ML-r²SCAN predicts that HfBa<sub>2</sub>O<sub>4</sub> (#55) has a high-frequency dielectric constant ε<sub>∞</sub> of 4.0.
ML-r²SCAN gives Al<sub>3</sub>RbCs<sub>2</sub>F<sub>12</sub> (#166) a high-frequency dielectric constant ε<sub>∞</sub> of 2.0.
ML-r²SCAN predicts that TaC on top of AlSb(001) has a specific interfacial energy of 1.6 J m-2.
ML-r2SCAN+rVV10 predicts that I41md NbAs(001) on I-42d MgGeP2(110) (remark: this method failed a lab check) has an interface separation energy of 3.0 J m-2.
ML-r²SCAN gives InBa<sub>3</sub> (#194) a plasma frequency of 1.6 eV.
ML-HSE06 predicts that the point defect Br<sub>Se</sub> in SiSeS (#12) (remark: further charges may be stable) has a (0/1+) thermodynamic transition level above the valence band edge of 1.9 eV.
ML-r2SCAN+U predicts that Au<sub>2</sub>CuF<sub>8</sub> (#2) has a G of 14 GPa.
ML-r²SCAN gives the crystalline Au<sub>3</sub>Pd/a-HfO<sub>2</sub> interface (remark: a learned potential made the glass; this method failed a lab check) an effective work function of 5.2 eV.
ML-r²SCAN gives a TiZr<sub>4</sub>MnSi<sub>4</sub>(100) slab (#83) a work function φ of 3.7 eV.
ML-r²SCAN predicts that a Pt<sub>2</sub>BiYSr(001) slab (#12) has a work function φ of 3.1 eV.
ML-HSE06+SOC gives Al<sub>0.375</sub>Ga<sub>0.625</sub>As<sub>0.0625</sub>Sb<sub>0.9375</sub>/In<sub>0.375</sub>Al<sub>0.625</sub>As on a (001) GaSb substrate (remark: this method failed a lab check) a VBO (Al<sub>0.375</sub>Ga<sub>0.625</sub>As<sub>0.0625</sub>Sb<sub>0.9375</sub> − In<sub>0.375</sub>Al<sub>0.625</sub>As) of 0.5 eV.
ML-r²SCAN gives Co<sub>2</sub>Fe<sub>15</sub>Sm<sub>2</sub> (#47) a plasma frequency of 3.6 eV.